A fitted model's guesses for real and hypothetical materials

compound & symmetry & method & static dielectric constant ε$_{0}$ \\
\hline
B$_{4}$AsP$_{3}$ & Pmn2$_{1}$ & ML-B3LYP & 8.9 \\
chalcopyrite BeGeP$_{2}$ & - & ML-r²SCANh & 10.2 \\